Sr2TaHSO4 (Pnma), (101) surface, from the bulk band edges; ML-DFT (r2SCAN); ionization potential 4.97 eV
CrCoNi3 (P21/m); ML-DFT (r2SCAN); ΔEf 0.06 eV atom⁻¹